Rough figures, taken from calculations and perturbed at random.

Our approximate HSE estimate of the association energy ((C_{Si}-Te_{Si})^+1 formed from C_{Si}^0 + Te_{Si}^+1, positive means attraction) for the Te_{Si}-C_{Si} associate in Si is about 0.1 eV.
Density functional theory with approximate r²SCAN puts the association energy ((Ti_{Hf}-F_{i})^0 formed from Ti_{Hf}^0 + F_{i}^0, positive means attraction) for the F_{i}-Ti_{Hf} associate in monoclinic HfO2 (#14) (remark: the host may rearrange around Ti_Hf–F_i(0); Ti_Hf–F_i can rearrange into a lower defect; the host may rearrange around F_i(0); F_i can rearrange into a lower defect) at about 0.50 eV.
Q: What is the approximate PBE0 association energy ((Mg_{In}-F_{i})^-1 formed from Mg_{In}^-1 + F_{i}^0, positive means attraction) for the F_{i}-Mg_{In} associate in cubic In2O3 (remark: Mg_In–F_i can rearrange into a lower defect; F_i can rearrange into a lower defect)? A: about 0.52 eV.
For reference, the approximate PBE0 association energy ((La_{Zr}-Ta_{Hf})^+2 formed from La_{Zr}^+1 + Ta_{Hf}^+1, positive means attraction) for the Ta_{Hf}-La_{Zr} associate in HfZrO4 (#7, ordered arrangement of the alloy atoms) (remark: the host may rearrange around La_Zr–Ta_Hf(+2); the host may rearrange around La_Zr(+1)) is about -0.3 eV.
The predicted association energy ((O_{C}-S_{C})^-2 formed from O_{C}^-2 + S_{C}^0, positive means attraction) for the S_{C}-O_{C} associate in diamond (C) (remark: O_C–S_C(-2) has rearranged away from the named sites), using approximate HSE, is 6.0 eV.
For the association energy ((Al_{Ga}-Li_{Ga})^-2 formed from Al_{Ga}^0 + Li_{Ga}^-2, positive means attraction) for Al on Ga's site next to Li on Ga's site in beta-Ga2O3 (C2/m), the approximate HSE value is about 0.1 eV.
The association energy ((Mg_{Hf}-S_{O})^-2 formed from Mg_{Hf}^-2 + S_{O}^0, positive means attraction) for the S_{O}-Mg_{Hf} associate in monoclinic HfO2, according to approximate HSE, is about 0.8 eV.
System: the Zr_{Al}-C_{O} associate in alpha-Al2O3 (#167); functional: approximate HSE; association energy (Fermi energy at mid-gap, positive means attraction): about 1.22 eV.
In this work, the association energy ((Cl_{O}-F_{O})^+4 formed from Cl_{O}^+3 + F_{O}^+1, positive means attraction) for the F_{O}-Cl_{O} associate in monoclinic ZrO2 (remark: the host may rearrange around Cl_O(+3)) at the approximate r²SCAN level is -0.36 eV.
The predicted association energy ((In_{Hf}-Ti_{Hf})^+1 formed from In_{Hf}^+1 + Ti_{Hf}^0, positive means attraction) for the Ti_{Hf}-In_{Hf} associate in monoclinic HfO2 (remark: the host may rearrange around In_Hf–Ti_Hf(+1); the host may rearrange around In_Hf(+1)), using approximate HSE, is 0.48 eV.
What does approximate r²SCAN give for the association energy ((Hf_{Al}-Hf_{Al})^-1 formed from Hf_{Al}^-1 + Hf_{Al}^0, positive means attraction) of the Hf_{Al}-Hf_{Al} associate in AlN? about 1.2 eV.
The approximate r²SCAN prediction for the association energy ((Ge_{Al}-N_{O})^+1 formed from Ge_{Al}^+1 + N_{O}^0, positive means attraction) of the N_{O}-Ge_{Al} associate in alpha-Al2O3 is 0.6 eV.
For the association energy ((N_{O}-Sc_{Hf})^+4 formed from N_{O}^+5 + Sc_{Hf}^-1, positive means attraction) of the Sc_{Hf}-N_{O} associate in o-HfO2 (#29) (remark: the host may rearrange around N_O–Sc_Hf(+4); N_O–Sc_Hf(+4) may not be converged; the host may rearrange around N_O(+5); N_O(+5) may not be converged), approximate HSE yields 1.36 eV.
Turning to the Mg_{Ga}-Be_{Ga} associate in beta-Ga2O3 (#12), the approximate PBE0 association energy ((Be_{Ga}-Mg_{Ga})^0 formed from Be_{Ga}^0 + Mg_{Ga}^0, positive means attraction) amounts to about 0.74 eV.
System: the Si_{Ga}-Al_{Zn} associate in InGaZnO4 (#10, ordered arrangement of the alloy atoms); functional: approximate HSE; association energy ((Al_{Zn}-Si_{Ga})^+2 formed from Al_{Zn}^+1 + Si_{Ga}^+1, positive means attraction): -0.51 eV.
The predicted association energy ((Ta_{Hf}-V_{Hf})^+1 formed from Ta_{Hf}^+1 + V_{Hf}^0, positive means attraction) for the V_{Hf}-Ta_{Hf} associate in HfZrO4 (#7, ordered arrangement of the alloy atoms) (remark: the host may rearrange around Ta_Hf–v_Hf(+1); v_Hf(0) can rearrange into a lower defect; the host may rearrange around v_Hf(0); v_Hf can rearrange into a lower defect), using approximate HSE, is about 0.1 eV.
Estimated association energy ((Bi_{Si}-Ni_{i})^+1 formed from Bi_{Si}^+1 + Ni_{i}^0, positive means attraction) for the Ni_{i}-Bi_{Si} associate in Si (approximate r²SCAN): about -0.5 eV.
Note that the approximate r²SCAN association energy ((Hf_{Ga}-Li_{Ga})^-1 formed from Hf_{Ga}^+1 + Li_{Ga}^-2, positive means attraction) for the Li_{Ga}-Hf_{Ga} associate in beta-Ga2O3 (#12) is 0.96 eV.
